Estimates for ideal, clean interfaces

| Formula | Method | Remark | Result |
|---|---|---|---|
| R-3m CaCN2 (01-12) on a F-43m ErNiSb (110) substrate | surrogate r2SCAN+rVV10 | - | separation work 0.8 J/m² |
| P-6m2 ZrTe(10-10) on C2/c Cu6Sn5(001) | surrogate r2SCAN+rVV10 | - | separation work 0.8 J/m² |
| P-62m Pd2Si (10-10) on a F-43m NiMnSb (111) substrate | surrogate r2SCAN+rVV10 | - | separation work 3.4 J/m² |
| Al(111) on B-ended Mo2B(001) (CuAl2 structure) | surrogate r2SCAN+rVV10 | this method has passed no lab check, and failed one on pairs that react | ideal work of separation (W_sep) 3.2 J/m² |
| Ni(111) on Sr-ended SrZrO3(010) (orthorhombic perovskite structure) | surrogate r2SCAN+rVV10 | this method failed a lab check: a work of adhesion's change between two substrates | ideal work of separation (W_sep) 1.3 J/m² |
| Pm-3n Nb3Ge(100) on Pnma SrRuO3(010) | surrogate r2SCAN+rVV10 | - | separation work 4.6 J/m² |
| Fm-3m Ir2P (110) on a Fm-3m YSe (100) substrate | surrogate r2SCAN+rVV10 | - | separation work 2.5 J/m² |
| P6/mmm BaAg5(0001) on F-43m InP(110) | surrogate r2SCAN+rVV10 | this method failed a lab check: work of separation | separation work 1.3 J/m² |
| SrMoO4 (112) covered by AgMg (110) | surrogate r2SCAN+rVV10 | this method failed a lab check: a work of adhesion's change between two substrates | ideal work of separation (W_sep) 0.7 J/m² |
| Pm-3m CoGa (111) on a P4/mmm MnIr (112) substrate | surrogate r2SCAN+rVV10 | - | separation work 4.4 J/m² |
| Pnma Ca3AsN (100) on a R-3m CuRhO2 (10-14) substrate | surrogate r2SCAN+rVV10 | - | separation work 2.3 J/m² |
| P4/mmm FePt (101) on a Pnma BaCl2 (001) substrate | surrogate r2SCAN+rVV10 | this method failed a lab check: work of separation | separation work 0.6 J/m² |
| P213 FeSi(110) on F-43m CuCl(110) | surrogate r2SCAN+rVV10 | - | separation work 1.3 J/m² |
| Pm-3m NbRh3(100) on R-3 Pd20Te7(01-12) | surrogate r2SCAN+rVV10 | - | separation work 4 J/m² |
| MoC (10−10) covered by Ru (0001) | surrogate r2SCAN+rVV10 | this method has passed no lab check, and failed one on pairs that react | ideal work of separation (W_sep) 5.4 J/m² |
| ZrN (110) covered by Cu (001) | surrogate r2SCAN+rVV10 | this method has passed no lab check, and failed one on pairs that react | ideal work of separation (W_sep) 2.8 J/m² |
| I4/mcm Hf2Ge (112) on a Fm-3m Ir2P (100) substrate | surrogate r2SCAN+rVV10 | - | separation work 5.1 J/m² |
| Pm-3m YAg (111) on a Fm-3m Au (111) substrate | surrogate r2SCAN+rVV10 | - | separation work 3.2 J/m² |
| P-31c Ti3O(0001) on Pmmn Ag3Sn(100) | surrogate r2SCAN+rVV10 | - | separation work 3.3 J/m² |
| I41md TaAs (103) on a P4/mbm YB4 (100) substrate | surrogate r2SCAN+rVV10 | - | separation work 2 J/m² |
| C2221 Y3TaO7(100) on R-3m CdCN2(01-12) | surrogate r2SCAN+rVV10 | - | separation work 0.9 J/m² |
| F-43m TiPtSn (100) on a P-3m1 ZrS2 (0001) substrate | surrogate r2SCAN+rVV10 | - | separation work 0.9 J/m² |
| V-terminated SrVO3 (001) covered by Pb (111) | surrogate r2SCAN+rVV10 | this method has passed no lab check, and failed one on pairs that react | ideal work of separation (W_sep) 0.7 J/m² |
| Fd-3m Ti2C (111) on an I-42d MgGeAs2 (100) substrate | surrogate r2SCAN+rVV10 | this method failed a lab check: work of separation | separation work 3.8 J/m² |
| Cmcm BaPd (010) on a Pnma SnS (100) substrate | surrogate r2SCAN+rVV10 | this method failed a lab check: work of separation | separation work 0.7 J/m² |
| CuZn(110) on NiSi2(111) (fluorite structure) | surrogate r2SCAN+rVV10 | this method has passed no lab check, and failed one on pairs that react | ideal work of separation (W_sep) 2.5 J/m² |
| Fm-3m TiC(100) on Pm-3m Rb3AuO(110) | surrogate r2SCAN+rVV10 | this method failed a lab check: work of separation | separation work 0.4 J/m² |
| YF3 (010) covered by Bi (0001) | surrogate r2SCAN+rVV10 | this method failed a lab check: a work of adhesion's change between two substrates | ideal work of separation (W_sep) 0.2 J/m² |
| P-6m2 ZrTe (11-20) on a P-31m CaSb2O6 (10-11) substrate | surrogate r2SCAN+rVV10 | this method failed a lab check: work of separation | separation work 2.5 J/m² |
| Fd-3m YPt2(110) on Fd-3m Ge(110) | surrogate r2SCAN+rVV10 | this method failed a lab check: work of separation | separation work 2.4 J/m² |
| P-3m1 MgI2 (0001) on a F-43m InP (110) substrate | surrogate r2SCAN+rVV10 | - | separation work 0.2 J/m² |
| C2/m BiSe2(100) on I41/amd TiO2(101) | surrogate r2SCAN+rVV10 | - | separation work 0.3 J/m² |